# Properties predicted by machine learning for materials that may not exist (not simulated directly)

When Mg2ZrZnInAgTe6 (No. 11) is calculated with ML-r²SCAN+rVV10, the mean electron effective mass is 0.51 electron masses.
We ran ML-r²SCAN on NaYb(NH2)4 (No. 5) and found that its mean electron effective mass is 28 electron masses.
When C12H24Cl4CuN6O8S2 (No. 2) is calculated with ML-r²SCAN+rVV10, the mean electron effective mass is 21.2 electron masses.
When NaTlBr2 (No. 166) is calculated with ML-r²SCAN+rVV10, the mean electron effective mass is 0.48 electron masses.
When CuZn(OLi)3Cl (No. 11) is calculated with ML-r²SCAN+rVV10, the mean electron effective mass is 6.3 electron masses.
We ran ML-r²SCAN+rVV10 on SiTeO (No. 1) and found that its mean electron effective mass is 0.50 electron masses.
We ran ML-r²SCAN on Sr2Y2O5 (No. 62) and found that its mean electron effective mass is 0.56 electron masses.
When La2GaP3 (No. 15) is calculated with ML-r²SCAN, the mean electron effective mass is 0.49 electron masses.
When RbMgGaCl6 (No. 74) is calculated with ML-r²SCAN, the mean electron effective mass is 0.64 electron masses.
We ran ML-r²SCAN+rVV10 on Cs2NaLi2I5 (C2/m) and found that its mean electron effective mass is 0.37 electron masses.
We ran ML-r²SCAN on AcBO3 (No. 11) and found that its mean electron effective mass is 0.58 electron masses.
We ran ML-r²SCAN+rVV10 on B14P3H31C14 (No. 2) and found that its mean electron effective mass is 6.9 electron masses.
We ran ML-r²SCAN on NaLiSiF6 (No. 111) and found that its mean electron effective mass is 0.64 electron masses.
When Cs2BiPuO6 (Fm-3m) is calculated with ML-r²SCAN+U, the mean electron effective mass is 10.8 electron masses.
When C12H8Br2ZrN2 (C2/c) is calculated with ML-r²SCAN+rVV10, the mean electron effective mass is 6.0 electron masses.
We ran ML-r²SCAN+rVV10 on C2H7N4O5PZn (P21/c) and found that its mean electron effective mass is 5.9 electron masses.
When CdBeTe2 (No. 9) is calculated with ML-r²SCAN+rVV10, the mean electron effective mass is 0.39 electron masses.
When NaGe3C2N7 (No. 14) is calculated with ML-r²SCAN, the mean electron effective mass is 0.68 electron masses.
When C18H22Br4N6O4Pt (No. 2) is calculated with ML-r²SCAN+rVV10, the mean electron effective mass is 5.6 electron masses.
We ran ML-r²SCAN+rVV10 on CsTaMoSe2S2 (No. 25) and found that its mean electron effective mass is 0.96 electron masses.
We ran ML-r²SCAN+rVV10 on C8H6Br4 (P-1) and found that its mean electron effective mass is 2.63 electron masses.
When ZnErAgSe3 (Cmcm) is calculated with ML-r²SCAN+rVV10, the mean electron effective mass is 0.40 electron masses.
When Li2YScCO2 (No. 160) is calculated with ML-r²SCAN, the mean electron effective mass is 0.50 electron masses.
When FrDySe2 (No. 166) is calculated with ML-r²SCAN+rVV10, the mean electron effective mass is 0.45 electron masses.
When GdAlH6 (No. 166) is calculated with ML-r²SCAN, the mean electron effective mass is 0.55 electron masses.
When ClSbO3 (No. 227) is calculated with ML-r²SCAN, the mean electron effective mass is 0.50 electron masses.
We ran ML-r²SCAN on BaCaCu4V4O16 (No. 122) and found that its mean electron effective mass is 19.1 electron masses.
When Rb2LiVS4 (No. 70) is calculated with ML-r²SCAN, the mean electron effective mass is 2.57 electron masses.
When Mg3CdTeSe3 (No. 2) is calculated with ML-r²SCAN+rVV10, the mean electron effective mass is 0.215 electron masses.
We ran ML-r²SCAN+rVV10 on C6H8P10O10 (No. 2) and found that its mean electron effective mass is 2.9 electron masses.
We ran ML-r²SCAN on Li2MgTe3Se (Pnma) and found that its mean electron effective mass is 0.35 electron masses.
We ran ML-r²SCAN on La4NiOS6 (No. 8) and found that its mean electron effective mass is 5.4 electron masses.